Predictions of a model fitted to DFT for possibly hypothetical materials (not first-principles results):

When Ge(001) contacted by TiN is calculated with ML-r2SCAN with HSE06 band edges (remark: this method failed a lab check), the electron barrier is 0.71 eV.
When Ba2SrS3O in R-3m is calculated with ML-DFT-r2SCAN, the predicted band gap is 2.30 eV.
When UAlIrO6 in C2/c (at 300 K) is calculated with ML-r2SCAN+U, the isotopically pure lattice thermal conductivity is 11.6 W/(m K).
We ran ML-DFT-r2SCAN on YMoGa in Imma and found that its formation energy is -0.31 eV/atom.
When glassy Si40Sb19Te41 is calculated with ML-r2SCAN+rVV10 (remark: a learned potential made the glass), the Young's modulus is 28.5 GPa.
We ran ML-DFT-r2SCAN on the interface between crystalline Ag3Cu and a-ZrO2 (remark: a learned potential made the glass) and found that its unrelaxed work of separation is 0.54 J/m².
When K2BiPb3I11 in C2/m is calculated with ML-DFT-r2SCAN, the electronic permittivity by r2SCAN is 4.89.
When a (110)-oriented surface of Cr4HfN5 in I4/m is calculated with ML-DFT-PBEsol, the surface energy is 1.93 J/m2.
We ran ML-DFT-r2SCAN on PdIrNbS4 in Imma and found that its plasma frequency is 2.32 eV.
When a (001)-oriented surface of Ta4SiC2 in Cmcm is calculated with ML-DFT-r2SCAN, the work function is 3.95 eV.
We ran ML-r2SCAN+rVV10 on the VSi2(0001)–Na(110) interface (remark: this method failed a lab check) and found that its work of separation is 1.08 J/m².
When P on Ga's site in GaAlP2 in P3m1 is calculated with ML-r2SCAN with HSE06 band edges (remark: further charges may be stable), the transition level above valence band (+1/0) is 1.33 eV.
We ran ML-r2SCAN with HSE06 band edges on AlN(0001) contacted by Zn (remark: this method failed a lab check) and found that its electron barrier is 2.18 eV.
When ZrSnAg in P4/nmm is calculated with ML-DFT-r2SCAN, the plasma frequency is 3.45 eV.
We ran ML-r2SCAN+rVV10 with HSE06 band edges on the Al2SiO5(001)–Pt(001) interface and found that its electron barrier is 4.29 eV.
When Ca3BN3 in P63/m (temperature: 300) is calculated with ML-DFT-r2SCAN, the mean lattice thermal conductivity with one isotope of each element at 300 K by the Boltzmann equation in r2SCAN is 9.0 W/(m K).